# Output of a DFT surrogate (not first-principles results)

ML-r2SCAN+rVV10 run on amorphous P0.54Ba0.19Mg0.15Si0.12OxNy (N/(N+O) = 0.16) (remark: a learned potential made the glass) finished: density = 3.38 g/cm³
ML-r2SCAN run on amorphous B10Sc29Ta61 (remark: a learned potential made the glass) finished: density = 11.11 g/cm³